Learned estimates of DFT results for known or invented materials (not calculations):

hexagonal Mg$_3$CrN$_3$ in P6$_3$/m / ML-DFT (r2SCAN) (remark: without LO-TO splitting) / highest Γ-point phonon frequency 846 cm^-1
tetragonal Sc$_5$PdZn$_4$ in P4/mmm / ML-DFT (r2SCAN) / formation energy per atom -0.51 eV/atom
monoclinic LiScGeS$_3$ in P2$_1$/m / ML-r2SCAN+rVV10 / bulk modulus B 42.4 GPa
WSi$_2$(110) contact to 1L-HfS$_2$ / ML-r2SCAN+rVV10 with HSE06 band edges (remark: this method failed a lab check) / Schottky barrier height for electrons 0.30 eV
triclinic Ta$_{12}$SbN$_{14}$ in P$\bar{1}$ / ML-DFT (r2SCAN) / plasma frequency ω$_p$ 2.78 eV
orthorhombic C$_6$H$_6$FP in Pca2$_1$ / ML-r2SCAN+rVV10 / average electron effective mass 3.3 m₀
a-Ge$_{10}$Si$_5$S$_{85}$ / an ML model of a learned potential / dens. 2.04 g cm⁻³
KSnSe3 in P1, interstitial H / ML-r2SCAN+rVV10 with HSE06 band edges (remark: further charges may be stable) / donor level (+/0) above E$_v$ 1.33 eV